Rough figures, taken from calculations and perturbed at random.

The short answer is that the approximate HSE06 hybrid DFT band offset shift (Al0.25Ga0.75N − GaN) for In_Al or In_Ga at the Al0.25Ga0.75N/GaN(0001) interface (2.85×10¹⁴/cm²) is about -0.11 eV.
In the approximate r2SCAN+rVV10 with HSE06 band edges description of a Pt3Sn(111) coating on fluorite-type CdF2(110), the n-type SBH is about 0.7 eV.
For the vacancy formation energy of diffusion of Al-site Pd via Al vacancies in Al (Fm-3m, fcc), approximate r2SCAN meta-GGA yields 0.6 eV.
The approximate HSE06 hybrid DFT functional places the valence band offset (AlN relative to GaN) for the junction between the AlN layer and the underlying (0001)-oriented GaN at about -0.5 eV.
As for the In0.25Ga0.75N/GaN(0001) heterojunction with an interfacial H interstitial (2.85×10¹⁴/cm²), the dopant energy at the interface relative to that in bulk GaN with approximate HSE06 hybrid DFT comes out at -0.59 eV.
